Learned estimates of DFT results for materials that may not exist (not first-principles results)

amorphous Sb55Ge22Se23 by ML-r2SCAN+rVV10 (remark: a learned potential made the glass) -> E-modulus 33.0 GPa
SrxPb1−xSnO3 (x = 0.5)/PbZrxHf1−xO3 (x = 0.75) heterojunction grown on SrTiO3(001) by an ML model of a dielectric-dependent hybrid + SOC (remark: this method failed a lab check) -> Ev(first layer) - Ev(second layer) -0.21 eV
Ta(111)/MoSi2N4 monolayer contact by ML-r2SCAN+rVV10 with HSE06 band edges (remark: this method failed a lab check) -> n-type SBH -0.07 eV
scandium tungsten nitride ScWN2 [R-3] by ML-r2SCAN meta-GGA -> predicted bandgap 0.00 eV